Learned estimates of DFT results (not calculations):

With ML-DFT (r2SCAN), we obtain for SrLu$_2$NiO$_5$ [Pnma] (remark: without LO-TO splitting) a highest zone-center phonon of 659 cm⁻¹.
Calculations on K$_2$Sn$_2$Ge$_2$O$_7$ [P$\bar{3}$m1] with ML-DFT (r2SCAN) (remark: without LO-TO splitting) yield a highest zone-center phonon of 893 cm⁻¹.
With ML-r2SCAN+U, we obtain for CsMoTcO$_7$ [Pma2] (remark: without LO-TO splitting) a highest zone-center phonon of 1019 cm⁻¹.
Calculations on SrAgSbSe$_3$ [P2$_1$/m] with ML-r2SCAN+rVV10 (remark: without LO-TO splitting) yield a highest zone-center phonon of 178 cm⁻¹.
With ML-DFT (r2SCAN), we obtain for Rb$_2$YGaSi$_4$O$_{12}$ [C2/c] (remark: without LO-TO splitting) a highest zone-center phonon of 1130 cm⁻¹.
Calculations on Ni(BiO$_4$)$_2$ [C2/m] with ML-r2SCAN+U+rVV10 (remark: without LO-TO splitting) yield a highest zone-center phonon of 886 cm⁻¹.
With ML-r2SCAN+U, we obtain for Ho$_6$Cr$_6$Hg$_6$W$_2$O$_{29}$ [I4$_1$/a] (remark: without LO-TO splitting) a highest zone-center phonon of 789 cm⁻¹.
With ML-r2SCAN+rVV10, we obtain for C6H4CuNO2 [Fdd2] (remark: without LO-TO splitting) a highest zone-center phonon of 3214 cm⁻¹.
With ML-DFT (r2SCAN), we obtain for Ba(ClTe$_4$)$_2$·3H$_2$O [P6$_3$/m] (remark: without LO-TO splitting) a highest zone-center phonon of 3013 cm⁻¹.
With ML-DFT (r2SCAN), we obtain for ZnAlF$_5$ [R$\bar{3}$m] (remark: without LO-TO splitting) a highest zone-center phonon of 696 cm⁻¹.
With ML-DFT (r2SCAN), we obtain for Mn$_3$CdSn$_2$Te$_2$Se$_4$ [C2] (remark: without LO-TO splitting) a highest zone-center phonon of 207 cm⁻¹.
Calculations on RbLi2Ga2Al3O9 [No. 13] with ML-DFT (r2SCAN) (remark: without LO-TO splitting) yield a highest zone-center phonon of 878 cm⁻¹.
Calculations on Li$_3$Pd$_2$F$_7$ [I2$_1$2$_1$2$_1$] with ML-r2SCAN+U (remark: without LO-TO splitting) yield a highest zone-center phonon of 572 cm⁻¹.
Calculations on Rb$_2$Sn(TaO$_3$)$_6$ [R$\bar{3}$] with ML-DFT (r2SCAN) (remark: without LO-TO splitting) yield a highest zone-center phonon of 935 cm⁻¹.
With ML-r2SCAN+rVV10, we obtain for YbIn$_2$S$_4$ [Cccm] (remark: without LO-TO splitting) a highest zone-center phonon of 355 cm⁻¹.
With ML-r2SCAN+rVV10, we obtain for Ta$_8$V$_9$Se$_7$S$_7$ [Pmn2$_1$] (remark: without LO-TO splitting) a highest zone-center phonon of 417 cm⁻¹.
Calculations on CoTe$_2$O$_5$ [Pbcn] with ML-r2SCAN+U (remark: without LO-TO splitting) yield a highest zone-center phonon of 799 cm⁻¹.
With ML-r2SCAN+rVV10, we obtain for Rb$_2$TeCl$_6$ [I4/m] (remark: without LO-TO splitting) a highest zone-center phonon of 287 cm⁻¹.
Calculations on BaO [Pbcm] with ML-r2SCAN+rVV10 (remark: without LO-TO splitting) yield a highest zone-center phonon of 322 cm⁻¹.
With ML-DFT (r2SCAN), we obtain for ScFe$_6$In$_6$ [P6/mmm] (remark: without LO-TO splitting) a highest zone-center phonon of 259 cm⁻¹.
Calculations on Ra$_2$AlGeF$_{11}$ [Cmc2$_1$] with ML-DFT (r2SCAN) (remark: without LO-TO splitting) yield a highest zone-center phonon of 717 cm⁻¹.
Calculations on ErPm$_2$O$_4$Cl [P4/mmm] with ML-DFT (r2SCAN) (remark: without LO-TO splitting) yield a highest zone-center phonon of 576 cm⁻¹.
With ML-r2SCAN+U, we obtain for C$_{16}$H$_{22}$N$_{10}$O$_{10}$ [P$\bar{1}$] (remark: without LO-TO splitting) a highest zone-center phonon of 3370 cm⁻¹.
With ML-DFT (r2SCAN), we obtain for Ag2MoO3 [P21/c] (remark: without LO-TO splitting) a highest zone-center phonon of 742 cm⁻¹.
Calculations on Ba$_{24}$Nb$_{15}$VO$_{64}$ [R3m] with ML-DFT (r2SCAN) (remark: without LO-TO splitting) yield a highest zone-center phonon of 863 cm⁻¹.
Calculations on Li$_4$CaSi$_2$PbO$_8$ [I$\bar{4}$2m] with ML-DFT (r2SCAN) (remark: without LO-TO splitting) yield a highest zone-center phonon of 928 cm⁻¹.
Calculations on Mo$_3$CuF$_8$ [R3m] with ML-DFT (r2SCAN) (remark: without LO-TO splitting) yield a highest zone-center phonon of 543 cm⁻¹.
Calculations on SrCaTa2S4N2 [P21] with ML-hybrid DFT (HSE06) (remark: without LO-TO splitting) yield a highest zone-center phonon of 930 cm⁻¹.
Calculations on BaCo2Si2 [I4/mmm] with ML-DFT (r2SCAN) (remark: without LO-TO splitting) yield a highest zone-center phonon of 393 cm⁻¹.
Calculations on ZnGa2S4 [P63/mcm] with ML-r2SCAN+rVV10 (remark: without LO-TO splitting) yield a highest zone-center phonon of 431 cm⁻¹.
Calculations on C$_{12}$H$_{12}$N$_2$S$_2$ [P2$_1$/c] with ML-r2SCAN+rVV10 (remark: without LO-TO splitting) yield a highest zone-center phonon of 3269 cm⁻¹.
With ML-DFT (r2SCAN), we obtain for Hf2ZrRh4Bi2N2 [P21] (remark: without LO-TO splitting) a highest zone-center phonon of 595 cm⁻¹.